These calculated values have been blurred a little, so none is exact.

The approximate HSE06 + spin-orbit coupling data give the electron barrier from the first layer into the second for a Si0.875Ge0.03125Sn0.09375/Si heterostructure, coherently strained to (110)-oriented Si as about 0.07 eV.
Method: approximate r²SCAN+rVV10 with HSE06 band edges; property: valence offset (film less substrate); structure: BAs(110) [F-43m] covered by ZrSe3(001) [P21/m]; value: -0.57 eV.
Method: approximate HSE06 + spin-orbit coupling; property: hole barrier from the first layer into the second; structure: a Ga0.5625Al0.4375Sb/AlSb0.8125As0.1875 heterostructure, coherently strained to (001)-oriented InAs; value: about 0.52 eV.
Density functional theory with approximate HSE puts the transition level above valence band (+1/0) for the C_O–Cu_i complex in corundum (alumina) (remark: a level of C_O–Cu_i may be missing) at about 3.5 eV.
For C_Si in the film at the a-Ti0.50Si0.50/Si interface (sample 11, site 1, neighbors: 6 Ti, 2 Si), we find the approximate HSE06 + spin-orbit coupling segregation energy from the bulk to be 0.74 eV.
The approximate r²SCAN+rVV10 with HSE06 band edges electron barrier for a LaNi2(110) [Fd-3m]/CoSb3(110) [Im-3] stack (remark: this method failed a lab check: a barrier's change between two metals on one substrate) is 0.7 eV.
Within the approximate r²SCAN+rVV10 approximation, the work of separation for Cs2TeBr6(111) [Fm-3m] on a SnS(100) [Pnma] substrate takes the value 0.6 J/m².
Going by approximate HSE, the top of the highest hop in which the guest moves for Si migration by the vacancy mechanism in TiO2 (I41/amd, anatase, on Ti's site, paired with a vacancy of Ti, charge -4) should be 1.49 eV.
Checked the approximate r²SCAN segregation energy (from the interior of Si) for O as an interstitial at the interface of Si0.75Ge0.25 on Si(110) (0.6×10¹⁴ per cm²) (remark: the alloy is an ordered stand-in) and got about -0.1 eV.
Note on S on O's site next to Sn on Hf's site in monoclinic HfO2 (P21/c) (remark: the host may rearrange around S_O–Sn_Hf(+6); S_O–Sn_Hf(+6) may not be converged; a level of S_O–Sn_Hf may be missing): transition level above valence band (+6/+4) with approximate PBE0 is about 1.35 eV.
Based on approximate r²SCAN, the lowest energy found relative to the nearest pair (charge -4, 4.74 Å apart) for the N_O–V_La complex in rhombohedral lanthanum aluminate (R-3c, #167) is estimated at about -0.4 eV.
Applied to ZrTe3 on Si(110) (remark: this method failed its lab check), approximate r²SCAN with HSE06 band edges gives the electron barrier as 0.80 eV.
